According to ML-r2SCAN with HSE06 band edges, Mg_In in Ag2In2S3Te (No. 5) (remark: further charges may be stable) has a (0/−1) charge transition level above the VBM of 0.04 eV.

At the ML-r2SCAN level, HoPo3 (Cmcm) shows a resistivity ρ at 300 K of 28.6 μΩ-cm.

According to ML-r2SCAN, AlSc11Si4Ti (No. 123) has an incompressibility of 80 GPa.

At the ML-r2SCAN level, BTa2 (No. 2) shows an estimated E_gap of 0.00 eV.